# A fitted model's guesses for known or invented materials (not calculations)

At the ML-HSE06 level, glassy Ge33Si12Te25S30 (at.%) (remark: a learned potential made the glass) shows a predicted gap without tail states of 1.84 eV.

According to ML-r2SCAN and r2SCAN+rVV10, Ca5SSe4 (space group I4/m) has a static permittivity of 11.0.

According to ML-r2SCAN, Sc3Y on amorphous Al2O3 with 4.5 O/nm² between them (remark: a learned potential made the glass) has a unrelaxed work of separation of 3.54 J/m².

According to ML-r2SCAN, La2CaCu (space group Cmcm) has an energy of formation of -0.03 eV/atom.

At the ML-HSE06 level, SnTl3Na3Br8 (space group No. 166) shows a predicted band gap of 3.09 eV.

At the ML-r2SCAN level, the Ga2Ru (101) surface (space group No. 123) shows a surface energy of 1.50 J/m2.

At the ML-r2SCAN+rVV10 level, RuFrCl6 (space group No. 166) shows a predicted band gap of 0.98 eV.

According to ML-r2SCAN+rVV10, amorphous Si88Ca8B4 oxide (remark: a learned potential made the glass) has a formation energy of -2.98 eV/atom.

At the ML-HSE06 with spin–orbit coupling level, the interface of In0.875Al0.125As with GaAs0.5625Sb0.4375 on In0.75Al0.25As(001) (remark: this method failed a lab check) shows an electron barrier from the first layer into the second of 0.32 eV.

At the ML-r2SCAN+rVV10 level, 1L-Bi2Te3 in contact with Bi (01-12) shows a unrelaxed work of separation of 0.35 J/m².

At the ML-r2SCAN+rVV10 level, 1L-SnSe in contact with PdBi2 shows a unrelaxed work of separation of 0.46 J/m².

At the ML model of a dielectric-dependent hybrid with spin–orbit coupling level, the interface of AgTaO3 with PbZrO3 on Ba0.5Pb0.5Hf0.75Ti0.25O3(001) (remark: this method failed a lab check) shows an electron barrier from the first layer into the second of 0.50 eV.

According to ML-r2SCAN+D3, glassy Ge22As4Sb6Te18Se50 (at.%) (remark: a learned potential made the glass) has a formation energy of -0.10 eV/atom.

According to ML-r2SCAN+rVV10, cubic HfN (100)/tetragonal CuGaSe2 (101) (remark: this method failed a lab check) has a work of separation of 1.44 J/m².

According to ML-r2SCAN with HSE06's shift, glassy Si0.67La0.19Al0.14O0.86N0.65 (remark: a learned potential made the glass; this method failed a lab check) has a predicted Tauc gap of 4.84 eV.

According to ML-r2SCAN+rVV10 with HSE06 band edges, Pm-3n Nb3Sn(100) on Pnma CuSbS2(001) (remark: this method failed a lab check) has an electron barrier of 0.78 eV.

According to ML-r2SCAN, Al2IrFe (space group No. 123) has a plasma frequency of 3.64 eV.

According to ML-r2SCAN, LaAu9Sn2 (space group R-3m) has a plasma frequency of 3.74 eV.

At the ML-r2SCAN level, the SnCuLi2Se4 (103) surface (space group No. 121) shows a surface energy of 0.40 J/m2.

According to ML-r2SCAN+rVV10 with HSE06 band edges, CaF2-type NiSi2 (110) on tetragonal AgInS2 (110) (remark: this method failed a lab check) has an electron barrier of -0.03 eV.

At the ML-r2SCAN level, Sn3CuSr2 (space group No. 69) shows a bulk modulus of 45.0 GPa.

At the ML-r2SCAN level, La3ZnIn2 (space group P-3m1) shows a plasma frequency of 2.60 eV.

According to ML-r2SCAN, quasi-harmonic to first order, Zr4C3Br2 (space group No. 164) has a mean linear thermal expansion at 300 K by r2SCAN of 10.7 10⁻⁶/K.

At the ML-r2SCAN with HSE06 band edges level, a Mg-on-Al substitution (Mg_{Al}) in Al7InN8 (space group No. 8) (remark: further charges may be stable) shows a transition level above valence band (0/-1) of 0.86 eV.